junction between GaAsP (P content 6.25%) and ZnMgSe (Zn content 25%), strained to InP (001) by ML-HSE06 with spin–orbit coupling (remark: this method failed a lab check) => valence band offset of GaAs0.9375P0.0625 with respect to Zn0.25Mg0.75Se 1.68 eV
junction between InSb and InAlSb (In content 81.25%), strained to GaP (001) by ML-HSE06 with spin–orbit coupling (remark: this method failed a lab check) => valence band offset of InSb with respect to In0.8125Al0.1875Sb 0.16 eV
junction between Al0.5Ga0.5As0.9375Sb0.0625 and AlAsSb (Sb content 37.5%), strained to GaAs (110) by ML-HSE06 with spin–orbit coupling (remark: this method failed a lab check) => valence band offset of Al0.5Ga0.5As0.9375Sb0.0625 with respect to AlAs0.625Sb0.375 -0.30 eV
junction between HgSTe (Te content 68.75%) and MgSeTe (Te content 75%), strained to Zn0.375Cd0.625Te (001) by ML-HSE06 with spin–orbit coupling (remark: this method failed a lab check) => valence band offset of HgS0.3125Te0.6875 with respect to MgSe0.25Te0.75 0.91 eV
junction between GaAsSb (Sb content 25%) and AlSb, strained to InAs0.375P0.625 (001) by ML-HSE06 with spin–orbit coupling (remark: this method failed a lab check) => valence band offset of GaAs0.75Sb0.25 with respect to AlSb 0.04 eV
junction between InAlAs (In content 50%) and Hg0.3125Cd0.6875S0.625Se0.375, strained to GaSb (001) by ML-HSE06 with spin–orbit coupling (remark: this method failed a lab check) => valence band offset of In0.5Al0.5As with respect to Hg0.3125Cd0.6875S0.625Se0.375 0.63 eV
junction between In0.375Al0.1875Ga0.4375As0.5625Sb0.4375 and InAsSb (Sb content 18.75%), strained to GaP0.625Sb0.375 (001) by ML-HSE06 with spin–orbit coupling (remark: this method failed a lab check) => valence band offset of In0.375Al0.1875Ga0.4375As0.5625Sb0.4375 with respect to InAs0.8125Sb0.1875 0.00 eV
junction between In0.125Ga0.875As0.125P0.875 and GaP, strained to Al0.0625Ga0.9375As (001) by ML-HSE06 with spin–orbit coupling (remark: this method failed a lab check) => valence band offset of In0.125Ga0.875As0.125P0.875 with respect to GaP 0.00 eV
Ge/Zn0.375Cd0.625S0.625Se0.375 on Si0.25Ge0.75(001) by ML-HSE06 with spin–orbit coupling (remark: this method failed a lab check) => valence band offset of Ge with respect to Zn0.375Cd0.625S0.625Se0.375 1.65 eV
junction between In0.125Al0.5625Ga0.3125As and InAsSb (Sb content 25%), strained to GaSb (001) by ML-HSE06 with spin–orbit coupling (remark: this method failed a lab check) => valence band offset of In0.125Al0.5625Ga0.3125As with respect to InAs0.75Sb0.25 -0.26 eV
junction between SiSn (Sn content 3.125%) and SiGe (Ge content 81.25%), strained to ZnSe (001) by ML-HSE06 with spin–orbit coupling (remark: this method failed a lab check) => valence band offset of Si0.96875Sn0.03125 with respect to Si0.1875Ge0.8125 -0.43 eV
junction between InGaAs (In content 56.25%) and InAlAs (In content 81.25%), strained to AlP0.5625Sb0.4375 (001) by ML-HSE06 with spin–orbit coupling (remark: this method failed a lab check) => valence band offset of In0.5625Ga0.4375As with respect to In0.8125Al0.1875As 0.02 eV
junction between In0.4375Ga0.5625As0.5Sb0.5 and AlGaSb (Al content 62.5%), strained to GaSb (001) by ML-HSE06 with spin–orbit coupling (remark: this method failed a lab check) => valence band offset of In0.4375Ga0.5625As0.5Sb0.5 with respect to Al0.625Ga0.375Sb 0.04 eV
junction between GaAsSb (Sb content 93.75%) and In0.625Al0.375As0.8125Sb0.1875, strained to GaAs (001) by ML-HSE06 with spin–orbit coupling (remark: this method failed a lab check) => valence band offset of GaAs0.0625Sb0.9375 with respect to In0.625Al0.375As0.8125Sb0.1875 0.76 eV
In0.5Ga0.5P/In0.125Al0.875As0.75P0.25 on GaAs(001) by ML-HSE06 with spin–orbit coupling (remark: this method failed a lab check) => valence band offset of In0.5Ga0.5P with respect to In0.125Al0.875As0.75P0.25 0.07 eV
GaP/In0.5Ga0.5P0.625Sb0.375 on InP(001) by ML-HSE06 with spin–orbit coupling (remark: this method failed a lab check) => valence band offset of GaP with respect to In0.5Ga0.5P0.625Sb0.375 -0.28 eV
In0.8125Al0.1875As/In0.5Al0.5As0.75Sb0.25 on InP(001) by ML-HSE06 with spin–orbit coupling (remark: this method failed a lab check) => valence band offset of In0.8125Al0.1875As with respect to In0.5Al0.5As0.75Sb0.25 -0.12 eV
junction between InGaAs (In content 81.25%) and InGaP (In content 93.75%), strained to In0.875Al0.125As (001) by ML-HSE06 with spin–orbit coupling (remark: this method failed a lab check) => valence band offset of In0.8125Ga0.1875As with respect to In0.9375Ga0.0625P 0.28 eV
junction between In0.875Ga0.125As0.125P0.875 and InGaAs (In content 75%), strained to InAs0.4375P0.5625 (001) by ML-HSE06 with spin–orbit coupling (remark: this method failed a lab check) => valence band offset of In0.875Ga0.125As0.125P0.875 with respect to In0.75Ga0.25As -0.28 eV
junction between InAlP (In content 31.25%) and ZnCdS (Zn content 37.5%), strained to InP (001) by ML-HSE06 with spin–orbit coupling (remark: this method failed a lab check) => valence band offset of In0.3125Al0.6875P with respect to Zn0.375Cd0.625S 0.74 eV
junction between HgMgS (Hg content 12.5%) and InAlP (In content 62.5%), strained to In0.6875Al0.3125P (001) by ML-HSE06 with spin–orbit coupling (remark: this method failed a lab check) => valence band offset of Hg0.125Mg0.875S with respect to In0.625Al0.375P -1.35 eV
In0.5Al0.0625Ga0.4375As/Al0.3125Ga0.6875As on InP(001) by ML-HSE06 with spin–orbit coupling (remark: this method failed a lab check) => valence band offset of In0.5Al0.0625Ga0.4375As with respect to Al0.3125Ga0.6875As -0.03 eV
junction between InGaP (In content 93.75%) and In0.75Ga0.25As0.5P0.5, strained to GaAs (001) by ML-HSE06 with spin–orbit coupling (remark: this method failed a lab check) => valence band offset of In0.9375Ga0.0625P with respect to In0.75Ga0.25As0.5P0.5 -0.28 eV
junction between InAs and HgZnTe (Hg content 25%), strained to GaSb (001) by ML-HSE06 with spin–orbit coupling (remark: this method failed a lab check) => valence band offset of InAs with respect to Hg0.25Zn0.75Te -0.12 eV
junction between InGaP (In content 93.75%) and GaAsSb (Sb content 31.25%), strained to GaP (001) by ML-HSE06 with spin–orbit coupling (remark: this method failed a lab check) => valence band offset of In0.9375Ga0.0625P with respect to GaAs0.6875Sb0.3125 -0.83 eV
junction between Si0.71875Ge0.21875Sn0.0625 and SiGe (Ge content 75%), strained to Si0.5Ge0.5 (001) by ML-HSE06 with spin–orbit coupling (remark: this method failed a lab check) => valence band offset of Si0.71875Ge0.21875Sn0.0625 with respect to Si0.25Ge0.75 -0.32 eV
Si0.375Ge0.625/Si0.1875Ge0.8125 on Si(001) by ML-HSE06 with spin–orbit coupling (remark: this method failed a lab check) => valence band offset of Si0.375Ge0.625 with respect to Si0.1875Ge0.8125 -0.20 eV
junction between In0.9375Al0.0625As0.3125P0.6875 and GaAsSb (Sb content 75%), strained to InP (001) by ML-HSE06 with spin–orbit coupling (remark: this method failed a lab check) => valence band offset of In0.9375Al0.0625As0.3125P0.6875 with respect to GaAs0.25Sb0.75 -0.91 eV
junction between InP and InAsP (P content 81.25%), strained to GaAs0.25Sb0.75 (001) by ML-HSE06 with spin–orbit coupling (remark: this method failed a lab check) => valence band offset of InP with respect to InAs0.1875P0.8125 -0.06 eV
junction between Al0.375Ga0.625As0.875P0.125 and SiGe (Ge content 50%), strained to GaAs (001) by ML-HSE06 with spin–orbit coupling (remark: this method failed a lab check) => valence band offset of Al0.375Ga0.625As0.875P0.125 with respect to Si0.5Ge0.5 -0.46 eV
junction between GaAsSb (Sb content 50%) and InAlAs (In content 56.25%), strained to GaAs (001) by ML-HSE06 with spin–orbit coupling (remark: this method failed a lab check) => valence band offset of GaAs0.5Sb0.5 with respect to In0.5625Al0.4375As 0.69 eV
In0.0625Ga0.9375Sb/Hg0.0625Zn0.9375Te on InAs(001) by ML-HSE06 with spin–orbit coupling (remark: this method failed a lab check) => valence band offset of In0.0625Ga0.9375Sb with respect to Hg0.0625Zn0.9375Te 0.71 eV